According to an ML model of a dielectric-dependent hybrid+SOC, the CaHfO3/AgTaO3 heterojunction, pseudomorphic on BiInO3(001) (remark: this method failed a lab check) has a valence band offset (first layer relative to the second layer) of -0.92 eV.

At the ML-r²SCAN level, the (010) surface of Ti6IrN4 [Cmcm] shows a surface energy γ of 2.28 J/m^2.

According to ML-r²SCAN, NaMnTiS4 [P2/m, monoclinic] has an estimated VBM–CBM gap of 0.00 eV.

At the ML-r2SCAN+rVV10 level, a tetragonal TaO2 (101)/cubic LiCl (100) stack (remark: this method failed a lab check) shows an interface separation energy of 0.71 J/m^2.